Calculated results with some random noise added

Crystal & Case & Theory & Complex binding energy for E_F = E_v + E_g/2 (positive means attraction) [eV] \\
\hline
m-HfO2 & magnesium–niobium complex (Mg_Hf–Nb_Hf) & approximate DFT-HSE06 & 0.62 \\
diamond cubic Si & fluorine–fluorine complex (F_i–F_i) & approximate DFT-HSE06 & 0.43 \\